Estimates for ideal, clean interfaces

surrogate r2SCAN+rVV10 gives HfN(100) [Fm-3m]/MgBe2N2(10-11) [P-3m1] (remark: this method failed a lab check: work of separation) a work of separation of 0.78 J m⁻².

surrogate r2SCAN+rVV10 gives PdSb2(100) [Pa-3]/NdTe(100) [Fm-3m] a work of separation of 1.26 J m⁻².

surrogate r2SCAN+rVV10 gives P4/mmm TiAl(001) on I-43d Y2C3(100) a work of separation of 3.7 J m⁻².

surrogate r2SCAN+rVV10 gives the Ca(001)/Al-ended 312 MAX-type Ti3AlC2(0001) interface (remark: this method has passed no lab check, and failed one on pairs that react) a work of separation of 1.68 J m⁻².